ML estimates for known or invented materials:

compound & space group & method & result \\
\hline
KAuCl4 & C2/c & ML-r²SCAN and r²SCAN+rVV10 & lattice contribution to the static dielectric constant 1.85 \\
monoclinic TaLa$_4$Ca$_2$SbO$_{13}$ & C2/c & ML-HSE06 hybrid DFT & estimated E$_g$ (direct) 5.40 eV \\